Predictions of a model fitted to DFT (not simulated directly)

Crystal & Symmetry & System & Method & Remark & Result \\
\hline
HgBe2SeS2 & Cmc21 & - & ML-r2SCAN+rVV10 and r2SCAN & - & maximum k_t² 0.47 % \\
orthorhombic SnCoCr$_2$KF$_{10}$ & Imm2, no. 44 & - & ML-r2SCAN+U shifted to the HSE06 gap & - & V$_d$ 38.7 \\
BeSiAsP & I212121 & Nb on Si's site & ML-r2SCAN with HSE06 band edges & further charges may be stable & (+/0) CTL below the CBM 1.09 eV \\
orthorhombic GaCr$_2$NiMg & Cmcm, no. 63 & - & ML-r²SCAN & - & lowest-energy plasmon 15.5 eV \\